Approximate values: calculated results with some random noise added.

Using approximate HSE06, we find that the binding energy (positive if they attract) (between neutral defects) for the P-Ge pair (P_{Si}–Ge_{Si}) in beta-trisilicon tetranitride is about 0.5 eV.
Method: approximate HSE06; property: binding energy (positive if they attract) (between neutral defects); structure: the F-P pair (F_{i}–P_{Si}) in low quartz (silicon(IV) oxide) (remark: P_Si–F_i(0) is lower with its parts further apart; F_i can rearrange into a lower defect); value: 5.28 eV.
Q: What is the approximate HSE06 binding energy (positive if they attract) (between neutral defects) for Hf on Si's site next to interstitial Li in alpha-quartz SiO2 (P3221)? A: about 0.84 eV.
Approximate HSE06 puts the binding energy (positive if they attract) (between neutral defects) for a silicon–oxygen divacancy (V_{Si}–V_{O}) in disilicon dinitride oxide (Cmc21, #36) (remark: v_Si can rearrange into a lower defect) at 3.37 eV.
For the Zr-Hf pair (Zr_{In}–Hf_{In}) in bixbyite diindium trioxide (Ia-3, #206), the approximate HSE06 binding energy (positive if they attract) (between neutral defects) is about -0.86 eV.
Result for the vacancy-Be pair (V_{B}–Be_{B}) in hexagonal boron nitride (remark: Be_B–v_B(0) can rearrange into a lower defect; Be_B–v_B(0) has rearranged away from the named sites; Be_B–v_B can rearrange into a lower defect; v_B can rearrange into a lower defect), approximate HSE06 level, binding energy (positive if they attract) (between neutral defects): 2.8 eV.
According to approximate HSE06, the binding energy (positive if they attract) (between neutral defects) for B on Mg's site next to Sc on Mg's site in MgO (Fm-3m) equals about 1.01 eV.
With approximate HSE06, the binding energy (positive if they attract) (between neutral defects) for the Y-Ge pair (Y_{Zr}–Ge_{Zr}) in baddeleyite (zirconium(IV) oxide) is 0.51 eV.
If approximate HSE06 is used for Nb on Hf's site next to Sr on Hf's site in monoclinic HfO2 (P21/c) (remark: the host may rearrange around Sr_Hf(0)), the resulting binding energy (positive if they attract) (between neutral defects) is 3.03 eV.
